Estimated by a model fitted to DFT

[ML-r2SCAN] yttrium sesquioxide (Ia-3), barium hopping between interstitial positions, bixbyite, +2 charge state: migration barrier = 1.84 eV
[ML-estimated HSE06] cubic boron nitride, germanium substituting for boron next to silicon substituting for boron: association energy ((Ge_{B}–Si_{B})⁰ formed from Ge_{B}⁻ + Si_{B}⁺, energy released on pairing) = 1.24 eV
[ML-estimated r2SCAN] red copper oxide (Pn-3m), manganese hopping between interstitial positions, cuprite, +3 charge state: migration barrier = 0.73 eV
[surrogate HSE06] hafnium(IV) oxide (Pca21), yttrium substituting for hafnium next to a hafnium vacancy: association energy (Fermi level at the host's own trapped hole's level, energy released on pairing) = 0.74 eV
[ML-predicted HSE06] monoclinic zirconium(IV) oxide (P21/c), tantalum substituting for zirconium next to beryllium in an interstitial position (remark: shallow levels aren't counted): (-/2-) level's depth below the conduction band minimum = 0.08 eV
[surrogate HSE06] rhombohedral lanthanum aluminium oxide (R-3c), calcium substituting for aluminum next to silicon substituting for aluminum: association energy ((Ca_{Al}–Si_{Al})⁺ formed from Ca_{Al}⁰ + Si_{Al}⁺, energy released on pairing) = 0.27 eV
[ML-estimated HSE06] beta-Ga2O3 (C2/m), Ca on Ga's site next to Mn on Ga's site (remark: shallow levels aren't counted): (+/0) level relative to the valence band maximum = 1.01 eV
[estimated r2SCAN] germanium(IV) oxide (P42/mnm), tellurium hopping between interstitial positions, rutile, +4 charge state: migration barrier = 2.08 eV
[surrogate r2SCAN] carbon (Fd-3m), diffusion of the Bi_{C}-V_{C} complex, diamond-cubic, -2 charge state: migration barrier = 9.38 eV
[ML-HSE06] ordered Hf0.5Zr0.5O2 (Pc), nitrogen substituting for oxygen next to copper in an interstitial position, ordered alloy phase: association energy (EF at midgap, energy released on pairing) = 0.67 eV
[ML-HSE06] tetragonal SrTiO3 (I4/mcm), Be on Ti's site next to Mn on Sr's site (remark: shallow levels aren't counted): (+/-) level relative to the valence band maximum = 0.91 eV
[estimated HSE06] elemental silicon, substitutional selenium next to iron in an interstitial position: association energy ((Se_{Si}–Fe_{i})²⁺ formed from Se_{Si}⁺ + Fe_{i}⁺, energy released on pairing) = 0.16 eV
[estimated HSE06] 2H-MoS2 (P63/mmc), Fe on Mo's site next to Ga on Mo's site: association energy (neutral pair from neutral constituents, energy released on pairing) = 0.05 eV
[ML-predicted HSE06] aluminium nitride, arsenic substituting for aluminum next to potassium in an interstitial position (remark: shallow levels aren't counted): (2+/+) level's depth below the conduction band minimum = 3.2 eV
[surrogate HSE06] zirconium(IV) silicate (I41/amd), barium substituting for silicon next to scandium substituting for zirconium: association energy ((Ba_{Si}–Sc_{Zr})⁺ formed from Ba_{Si}²⁺ + Sc_{Zr}⁻, energy released on pairing) = 1.09 eV
[ML-HSE06] 2H-WSe2 (P63/mmc), Al on W's site next to Si on Se's site: association energy ((Al_{W}–Si_{Se})⁺ formed from Al_{W}⁰ + Si_{Se}⁰ + h⁺, energy released on pairing) = 0.86 eV
[surrogate r2SCAN] tin(IV) oxide (P42/mnm), nitrogen hopping between interstitial positions, rutile, +2 charge state: migration barrier = 1.14 eV
[surrogate HSE06] anatase titanium(IV) oxide (I41/amd), iron in an interstitial position next to lithium in an interstitial position: association energy (EF at the CBM, energy released on pairing) = -0.07 eV
[ML-predicted HSE06] α-quartz SiO2 (P3221), As on Si's site next to Hf on Si's site (remark: shallow levels aren't counted): (+/-) level relative to the valence band maximum = 4.12 eV
[estimated HSE06] sinoite (disilicon dinitride oxide), antimony substituting for silicon next to manganese in an interstitial position: association energy ((Sb_{Si}–Mn_{i})⁺ formed from Sb_{Si}⁺ + Mn_{i}⁰, energy released on pairing) = 1.12 eV
[estimated r2SCAN] zirconium(III) nitride (Fm-3m), diffusion of the Mg_{Zr}-V_{Zr} complex, rock-salt: migration barrier = 3.3 eV
[ML-estimated HSE06] α-aluminum(III) oxide, silicon substituting for aluminum next to silicon substituting for aluminum (remark: shallow levels aren't counted): (0/2-) level relative to the valence band maximum = 6.9 eV
[surrogate HSE06] beta-trisilicon tetranitride, lithium substituting for silicon next to tantalum substituting for silicon (remark: shallow levels aren't counted): (2-/3-) level relative to the valence band maximum = 5.49 eV
[ML-predicted HSE06] zinc-blende Si0.5Ge0.5 (F-43m), silver substituting for germanium next to a silicon vacancy, ordered alloy phase (remark: shallow levels aren't counted): (+/0) level relative to the valence band maximum = 0.02 eV
[ML-HSE06] boron monoarsenide (F-43m), diffusion of the Ba_{B}-V_{B} complex, zinc-blende, +2 charge state: migration barrier = 4.03 eV
[estimated HSE06] gallium mononitride, cadmium substituting for gallium next to tungsten substituting for gallium: association energy (neutral pair from neutral constituents, energy released on pairing) = 3.09 eV
[surrogate HSE06] indium monophosphide, diffusion of the Cl_{P}-V_{P} complex, +1 charge state: migration barrier = 2.28 eV
[estimated HSE06] CuAu-I ordered In0.5Ga0.5As, nickel substituting for indium next to vanadium in an interstitial position, ordered alloy phase: association energy ((Ni_{In}–vanadium_{i})²⁺ formed from Ni_{In}⁰ + vanadium_{i}²⁺, energy released on pairing) = 1.02 eV
[estimated r2SCAN] SiC (F-43m), O migration by the vacancy mechanism, 3C, on C's site, paired with a vacancy of C, charge +1: migration barrier = 4.46 eV
[surrogate HSE06] 2H-tungsten(IV) sulfide (P63/mmc), magnesium substituting for tungsten next to tantalum substituting for tungsten: association energy ((Mg_{W}–Ta_{W})⁴⁻ formed from Mg_{W}³⁻ + Ta_{W}⁻, energy released on pairing) = -1.51 eV
[ML-HSE06] YOF (R-3m), vanadium migration by the interstitial mechanism, rhombohedral, charge +5: migration barrier = 2.21 eV
[ML-predicted HSE06] gallium monoarsenide, lithium substituting for gallium next to scandium substituting for gallium: association energy ((Li_{Ga}–Sc_{Ga})²⁻ formed from Li_{Ga}²⁻ + Sc_{Ga}⁰, energy released on pairing) = 0.01 eV